Estimates, from a fitted model

For each compound: ML-estimated characteristic Debye temperature [K]; ML-estimated formation enthalpy [eV/atom]
SrCo3Ge7 | 363 -0.29
Pd1.752Ni1.168Ge1.02Te2 (No. 194) | 195 -0.39
Yb3Rh4Si4 | 293 -1.03
Sc0.95Hf0.05Pd2Sn | 275 -0.91
Ca2MnZn2As2O2 | 275 -1.58
Tl(AgTe)2 | 115 -0.16
CuSr2P3 (No. 216) | 343 -0.94
Co0.81Pd0.19SeTe | 269 -0.34
Re2Si3C3 | 578 -0.18
La3Ni1.7Co0.3B2N2.9 | 332 -1.13
YGe3Ir | 292 -0.70
P-62m ZrRuS | 354 -1.14
Pr0.98As0.81Se1.16S0.05 | 264 -1.69
FeW3 | 360 0.07
ErIrGe | 290 -0.98
MgTe3Fe2 | 193 -0.42
Ce3(B3Ru4)2 | 354 -0.54
YbZn5Si2 | 316 -0.29
Ta0.06Mo0.94B2 (No. 191) | 749 -0.39
Nb8Sn2N7 | 438 -1.00
K2YSb2 | 185 -0.76
F | 157 -0.22
LiYbNiWO6 | 415 -2.54
RbLiTiO3 (No. 15) | 395 -2.77
LuFeCoO4 | 433 -2.38
GdCl2 | 204 -2.37
SrTb2NiS5 | 286 -1.93
GdPtAs3 | 265 -0.87
Mg(SiNi)2 | 457 -0.46
Re0.99W0.01SeTe | 236 -0.32
HfNbTi0.3Pd0.7 | 248 -0.36
S2RuAl | 378 -0.90